Crystal  Space group  Functional  Result
C2AsSc  Pmn2_1, No. 31  ML-DFT-r2SCAN  ħω_p 2.65 eV
BiSnCo2  Pm, No. 6  ML-DFT-r2SCAN  ħω_p 3.22 eV
Sr3Ge4P6Ir2Pd8  C2  ML-DFT-r2SCAN  ħω_p 2.67 eV
Au3Ge2  Pnma, No. 62  ML-DFT-r2SCAN  ħω_p 4.49 eV
TiVFe2Sb2  P-4m2  ML-DFT-r2SCAN  ħω_p 2.28 eV
Sn3Mg2Y  P31m, No. 157  ML-DFT-r2SCAN  ħω_p 3.97 eV
Ru4OsRbO12  Ibca, No. 73  ML-DFT-r2SCAN  ħω_p 1.51 eV
WThBaKO6  F-43m, No. 216  ML-r2SCAN+rVV10, from the Fermi surface  mean free-carrier plasma frequency ω_pl 2.38 eV